1. ordered La$_{4}$BiSe$_{2.5}$S$_{2.5}$ in Cmcm: ML-r2SCAN meta-GGA reflectance (450 nm) 25.2 %
2. CaVRhSi$_{2}$ in C2/m: ML-r2SCAN meta-GGA reflectance (450 nm) 46.7 %
3. La4PtSbTe2 in P2/m: ML-r2SCAN+rVV10 reflectance (450 nm) 34.4 %
4. Pd$_{3}$NiAu$_{2}$ in Amm2: ML-r2SCAN meta-GGA reflectance (450 nm) 57.1 %
5. Hf$_{2}$Cd$_{3}$Pt in R-3m: ML-r2SCAN meta-GGA reflectance (450 nm) 46.4 %
6. CaInGa6 in Pmm2: ML-r2SCAN meta-GGA reflectance (450 nm) 75.3 %
7. SrZn$_{2}$Si$_{2}$ in P4/nmm: ML-r2SCAN meta-GGA reflectance (450 nm) 54.5 %
8. Ag$_{2}$ZnAl$_{3}$ in R-3m: ML-r2SCAN meta-GGA reflectance (450 nm) 77.3 %
9. La$_{2}$RuGa$_{6}$ in P-3m1: ML-r2SCAN meta-GGA reflectance (450 nm) 55.8 %
10. IrCuGe$_{4}$ in I4$_{1}$/amd: ML-r2SCAN meta-GGA reflectance (450 nm) 56.4 %
11. MgTi$_{2}$Fe in P6$_{3}$/mmc: ML-r2SCAN meta-GGA reflectance (450 nm) 52.7 %
12. Y$_{3}$V$_{4}$F$_{2}$ in C2/m: ML-r2SCAN meta-GGA reflectance (450 nm) 48.2 %
13. KLa$_{4}$In$_{2}$N$_{3}$ in R-3m: ML-r2SCAN meta-GGA reflectance (450 nm) 34.4 %
14. Sr$_{3}$La$_{4}$Sc$_{2}$Bi$_{5}$O$_{3}$ in P4/mmm: ML-r2SCAN+rVV10 reflectance (450 nm) 37.8 %
15. Sr$_{3}$ZrIr$_{5}$PdPt$_{12}$ in Cm: ML-r2SCAN meta-GGA reflectance (450 nm) 59.6 %
16. Sc$_{12}$Ge$_{2}$Bi$_{3}$As$_{3}$S$_{4}$ in P222$_{1}$: ML-r2SCAN+rVV10 reflectance (450 nm) 38.6 %
17. NiInS$_{2}$ in P3m1: ML-r2SCAN meta-GGA reflectance (450 nm) 29.9 %
18. Mg2Tc3Si in R-3m: ML-r2SCAN meta-GGA reflectance (450 nm) 56.7 %
19. BaV$_{3}$In$_{4}$NiMo$_{12}$ in Cmcm: ML-r2SCAN meta-GGA reflectance (450 nm) 57.6 %
20. Sc5ZrIr6 in Immm: ML-r2SCAN meta-GGA reflectance (450 nm) 34.3 %
21. SrNbNiGa in R3m: ML-r2SCAN meta-GGA reflectance (450 nm) 50.1 %
22. LaAg3Al2 in P6/mmm: ML-r2SCAN meta-GGA reflectance (450 nm) 50.3 %
23. V$_{5}$In$_{4}$ in P6$_{3}$/mcm: ML-r2SCAN meta-GGA reflectance (450 nm) 49.0 %
24. VSiAs in C2/m: ML-r2SCAN meta-GGA reflectance (450 nm) 52.7 %